ML estimates for real and hypothetical materials

[ML-r2SCAN] rhombohedral BaNaCaTcN4 (space group R3, rhombohedral): B_0 = 62 GPa
[ML-r²SCAN+rVV10] Rb2Ce2PuS6 (space group C2/m): predicted E_g = 0.0 eV
[ML-r²SCAN+rVV10] Mo-terminated SrMoO3(001) (cubic perovskite type) with an Al(111) overlayer (remark: this method failed a lab check): work of separation (WoS) = 1.9 J/m^2
[ML-r2SCAN] cubic Sc2ReAl (1 1 1) (space group Fm-3m, cubic): surface energy σ = 1.7 J/m^2